Estimates, from a fitted model

Columns: ML-estimated volume per atom [Å³]; ML-estimated formation enthalpy per atom [eV/atom]; ML-estimated thermal conductivity [W/(m K)]; ML-estimated Debye temperature [kelvin]; ML-estimated polycrystalline Young's modulus [gigapascals]
Sr₅Cd₂Ta₄O₂ (strontium cadmium tantalum oxide) (C2/m): 23.8 -0.81 3.1 224 90
ZnH6N4O8: 10.07 -0.49 1.2 291 25
FeN₄Se₄Cl₃: 23.3 -0.02 2.1 167 21
KCsSe (potassium cesium selenide): 40.2 -1.34 0.8 140 18
GaRhO (gallium rhodium oxide): 12.24 -1.29 15 375 190
K3BaGd3NiF16: 14.91 -3.73 1.7 317 70
MnH₄C₆Br₂B₁.₉₂Cr₀.₀₈: 14.32 -0.21 3.1 237 22
H₈WAs₃O₃F₃: 12.14 -0.96 1.4 224 21
V2MnH4C4N2O6: 11.80 -1.08 3.5 388 57
intermetallic Be₁₃Y: 9.54 -0.18 59 1009 270
AuP2SeTb2: 21.4 -1.30 1.2 258 110
GdNO₃: 12.73 -1.96 2.0 322 77
LiNd₂TaO₆ (lithium neodymium tantalum oxide): 12.57 -3.39 2.2 391 150
intermetallic GaCo₃Sn₂: 15.68 -0.19 15 395 200
NaLiWH4O6: 11.04 -1.69 1.4 332 43
SiMn₄WBr₂O₇: 14.95 -2.11 1.9 334 90